Estimated by a model fitted to DFT

| crystal | method | remark | result |
|---|---|---|---|
| AuZn(111) [Pm-3m]/LiGa(111) [Fd-3m] interface | ML-r²SCAN+rVV10 | - | interface separation energy 2.31 J/m² |
| PaIr3(100) [Pm-3m]/TiN(100) [Fm-3m] interface | ML-r²SCAN+rVV10 | - | interface separation energy 2.81 J/m² |
| P-43m Cu3NbS4(100) on P4/nmm LiOH(001) | ML-r²SCAN+rVV10 | - | interface separation energy 0.53 J/m² |
| Rh(001) on SrF2(111) | ML-r²SCAN+rVV10 | this method failed a lab check: a work of adhesion's change between two substrates | work of interfacial separation per unit area 0.68 J/m² |
| AuSn(0001) [P63/mmc]/TaC(100) [Fm-3m] interface | ML-r²SCAN+rVV10 | - | interface separation energy 1.63 J/m² |
| Pm-3m TiRu(100) on I4/mcm W2B(001) | ML-r²SCAN+rVV10 | - | interface separation energy 5.38 J/m² |
| I-42d CdSnP2(110) on P42/ncm AuBr(001) | ML-r²SCAN+rVV10 | - | interface separation energy 0.24 J/m² |
| Fm-3m Cu(100) on P63/mmc Tc(0001) | ML-r²SCAN+rVV10 | - | interface separation energy 3.92 J/m² |